Rough figures, taken from calculations and perturbed at random

We ran approximate DFT-HSE06 on interstitial O next to interstitial O in α-Al2O3 in R-3c and found that its binding energy (positive if they attract) (O_i(+1) + O_i(+1) → O_i–O_i(+2)) is 0.06 eV.
We ran approximate DFT-HSE06 on the (Li_Zn + N_O) complex in InGaZnO₄ in P2/m (ordered alloy) (remark: the host may rearrange around Li_Zn–N_O(+6); Li_Zn–N_O(+6) may not be converged; N_O(+5) may not be converged) and found that its binding energy (positive if they attract) (Li_Zn(+1) + N_O(+5) → Li_Zn–N_O(+6)) is 1.47 eV.